Predictions of a model fitted to DFT for possibly hypothetical materials (not simulated directly)

crystal	space group	system	method	E$_{vac}$ − E$_{VBM}$ [eV]
ZnGa$_2$GeAs$_4$	I$\bar{4}$2m	(102) face	ML-r2SCAN+rVV10	5.2
Mg$_2$Ga$_2$O$_5$	P2$_1$/m	(10$\bar{1}$) face	ML-r²SCAN	6.1